Surrogate-model predictions for known or invented materials (not first-principles results).

[ML-r²SCAN+rVV10] tetragonal SrWO4 (001)/cubic ZnS (110) interface (remark: this method failed a lab check): work of separation (WoS) = 0.52 J/m^2
[ML-r²SCAN+rVV10] tetragonal Sr3SiO5 (101)/CaFe2O4-type SrY2O4 (001) interface (remark: this method failed a lab check): work of separation (WoS) = 1.54 J/m^2
[ML-r²SCAN+rVV10] cubic RuAl (110)/tetragonal MgSiAs2 (100) interface, coincidence cell 4 (remark: this method failed a lab check): work of separation (WoS) = 2.56 J/m^2
[ML-r²SCAN+rVV10] cubic HfRu (100)/tetragonal InGaAs2 (001) [zincblende (100)] interface (remark: this method failed a lab check): work of separation (WoS) = 3.05 J/m^2